Estimates for ideal, clean interfaces

crystal	method	remark	work of separation [J/m²]
Pnma ZrGe(110) deposited on Pm$\bar{3}$m VRh$_{3}$(100)	surrogate r2SCAN+rVV10	-	3.94
R-3m RbTbS2(0001) on Pm-3m BaSnO3(100)	surrogate r2SCAN+rVV10	-	0.48
P$\bar{6}$m2 TaN(11$\bar{2}$0) deposited on R$\bar{3}$c AlF$_{3}$(10$\bar{1}$1)	surrogate r2SCAN+rVV10	this method failed a lab check: work of separation	1.58
P4/mmm CoPt(101) on P63/mmc TiSe(10-10)	surrogate r2SCAN+rVV10	-	2.45
P-6m2 MoP(10-10) on Pm-3m TiRe(111)	surrogate r2SCAN+rVV10	-	4.49
Fm$\bar{3}$m RbI(100) deposited on I4$_{1}$/a CaZnF$_{4}$(001)	surrogate r2SCAN+rVV10	-	0.41
Fm-3m Rh2P(100) on Fm-3m Rh(100)	surrogate r2SCAN+rVV10	-	5.49
Fm$\bar{3}$m Au(100) deposited on P4$_{2}$/mnm MgF$_{2}$(100)	surrogate r2SCAN+rVV10	this method failed a lab check: work of separation	0.33
P4mm PbTiO$_{3}$(210) deposited on P6$_{3}$/mmc YSF(10$\bar{1}$0)	surrogate r2SCAN+rVV10	-	1.13
P6$_{3}$/mcm Hf$_{5}$Ge$_{3}$(10$\bar{1}$0) deposited on Pmmn CuTe(001)	surrogate r2SCAN+rVV10	-	2.09
I4/mmm La$_{2}$BiO$_{2}$(103) deposited on I4/mmm HfH$_{2}$(101)	surrogate r2SCAN+rVV10	-	1.31
Fm$\bar{3}$m ScSb(100) deposited on Pm$\bar{3}$m PrB$_{6}$(111)	surrogate r2SCAN+rVV10	-	1.02
P$\bar{3}$m1 TiSe$_{2}$(0001) deposited on Pm$\bar{3}$m ZrRh$_{3}$(110)	surrogate r2SCAN+rVV10	-	1.94
I4/mmm MoSi$_{2}$(101) deposited on Fm$\bar{3}$m PbS(111)	surrogate r2SCAN+rVV10	this method failed a lab check: work of separation	0.74
P$\bar{6}$2m Pd$_{2}$Si(11$\bar{2}$1) deposited on C2/m ZnV$_{2}$O$_{6}$(201)	surrogate r2SCAN+rVV10	this method failed a lab check: work of separation	1.02
Fm$\bar{3}$m LaTe(100) deposited on Pm$\bar{3}$m SmRh(110)	surrogate r2SCAN+rVV10	-	1.47
P6/mmm ScB$_{2}$(0001) deposited on R$\bar{3}$c LaAlO$_{3}$(01$\bar{1}$2)	surrogate r2SCAN+rVV10	this method failed a lab check: work of separation	2.01
Pnnm CuSe$_{2}$(010) deposited on R$\bar{3}$m Bi$_{2}$GeTe$_{4}$(0001)	surrogate r2SCAN+rVV10	this method failed a lab check: work of separation	0.3
Fm$\bar{3}$m PbSe(100) deposited on P4/nmm CaHCl(001)	surrogate r2SCAN+rVV10	-	0.22
TiAl(101) on ReO3(110) (rhenium trioxide structure)	surrogate r2SCAN+rVV10	this method has passed no lab check, and failed one on pairs that react	2.76
Pm$\bar{3}$m HoRh(110) deposited on P4/mmm FePd(101)	surrogate r2SCAN+rVV10	-	3.05
Pnma TiB(001) deposited on Fm$\bar{3}$m RbF(100)	surrogate r2SCAN+rVV10	this method failed a lab check: work of separation	0.9
P$\bar{3}$m1 Ta$_{2}$C(10$\bar{1}$0) deposited on F$\bar{4}$3m BN(111)B	surrogate r2SCAN+rVV10	this method failed a lab check: work of separation	4.15
Pm$\bar{3}$m ScRh$_{3}$(110) deposited on Imma Ca$_{3}$GeO(121)	surrogate r2SCAN+rVV10	this method failed a lab check: work of separation	2.31